Estimates, from a fitted model

"Co2DyAs2S3","ML-estimated coefficient of thermal conductivity","6.0 W/(m K)"
The material of interest, Zr0.9Ca0.1N0.94, has an ML-estimated total thermal conductivity of 60 W/(m K).
The ML-estimated thermal conductivity k of BiAgO2 is of order 1.14 W m⁻¹ K⁻¹.
CoGa2Se4 — ML-estimated thermal conductivity κ: 7.7 W/m·K
The ML-estimated thermal conductivity of Bi2Cd2Yb (room temperature) is 1.03 W/m·K.
entry: Mo11Ti (#65) | ML-estimated coefficient of thermal conductivity | 632 W/(m K)
// Bi2PtTi4: ML-estimated thermal conductivity k is 1.90 W/(m K)
Zn2GaSn2P5; ML-estimated coefficient of thermal conductivity; 3.39 W/mK